These calculated values have been blurred a little, so none is exact

Calculations on the C_O–Y_Hf pair in ferroelectric orthorhombic hafnium oxide with approximate DFT-HSE06 yield a binding energy (positive if they attract) (C_O(+2) + Y_Hf(-1) → C_O–Y_Hf(+1)) of 0.69 eV. Calculations on the Be_Al–S_N pair in AlN (aluminum nitride) with approximate DFT-HSE06 yield a binding energy (positive if they attract) (Be_Al(0) + S_N(+1) → Be_Al–S_N(+1)) of 0.66 eV. With approximate DFT-HSE06, we obtain for the Mg_Hf–W_Hf pair in HfZrO₄ (HZO) (Pc, monoclinic) (ordered mixed crystal) (remark: some electrons of Mg_Hf–W_Hf(-6) may be the host's own; Mg_Hf–W_Hf(-6) may not be converged; some electrons of W_Hf(-4) may be the host's own) a binding energy (positive if they attract) (Mg_Hf(-2) + W_Hf(-4) → Mg_Hf–W_Hf(-6)) of -0.82 eV.